Machine-learning estimates, not calculations

formula & theory & remark & W_sep [J m⁻²] \\
\hline
cubic Fe(100) grown on cubic InP(100) & surrogate r2SCAN+rVV10 & this method failed a lab check: work of separation & 2.98 \\
cubic CdTe(110) grown on hexagonal LiO(101̄2) & surrogate r2SCAN+rVV10 & - & 0.79 \\